compound  symmetry  system  functional  remark  result
BaCuSn  Pnma, no. 62  -  ML-DFT (r2SCAN)  -  B_0 38.5 GPa
Sc7Ti22TaW3As33  P1, no. 1  -  ML-DFT (r2SCAN)  -  B_0 123 GPa
RbHgAlTe3  C2/c, no. 15  temperature: 300  ML-DFT (r2SCAN)  -  lattice contribution to the thermal conductivity at room temperature (directional average, single isotope per element, r2SCAN + BTE) 0.324 W/m·K
a-B0.38Y0.34Si0.28O0.49N0.767  -  -  ML-r2SCAN+rVV10  a learned potential made the glass  ρ 3.69 g/cc
La8Ta7AgGe7O44  P312, no. 149  -  ML-DFT (r2SCAN)  without LO-TO splitting  highest optical phonon frequency at Γ 867 cm-1
Mg2SSe  I-42d  interstitial Mg, in the growth that favours it most  ML-r2SCAN+rVV10 with HSE06 band edges  further charges may be stable  defect formation energy E^f for a mid-gap Fermi level 0.30 eV
InxGa1−xAs (x = 0.375)/InxGa1−xAs (x = 0.4375) heterojunction grown on InP(001)  -  -  ML-HSE06+SOC  this method failed a lab check  CBO (In0.4375Ga0.5625As relative to In0.375Ga0.625As) 0.01 eV
Rh  Fm-3m  dilute Bi solute  ML-DFT (r2SCAN)  -  solution energy E_sol (elemental solute reference) 0.99 eV
V3Pt/aluminum nitride (0001) interface  -  -  ML-DFT (r2SCAN)  -  interfacial energy 2.45 J/m²
NaFe9CuO13  C2, no. 5  -  ML-r2SCAN+U  -  B_0 173 GPa
(0 1 0)-oriented Fe2RhPt6 surface  C2/m, no. 12  -  ML-DFT (r2SCAN)  -  γ_surf 2.08 J/m²
amorphous Zr51Na44B5 oxide  -  -  ML-r2SCAN+rVV10  a learned potential made the glass  formation energy -3.09 eV/atom
C4H2N2O2STl2  P21/c  -  ML-hybrid DFT (HSE06)  -  estimated band gap 3.21 eV
ordered Mg0.5Zn0.5O  R-3m, no. 166  chlorine substitutional on oxygen, in the growth environment that most promotes this defect  ML-r2SCAN with HSE06 band edges  further charges may be stable  defect formation energy E^f for a mid-gap Fermi level 1.96 eV
TaNbNi2B2  Amm2  -  ML-DFT (r2SCAN)  -  ω_p 3.24 eV
RbSr2Mg2Ga7O14  P-1, no. 2  -  ML-r2SCAN, quasi-harmonic to first order  -  direction-averaged linear expansion coefficient α_L(300 K) computed with the r2SCAN functional 8.3 ppm/°C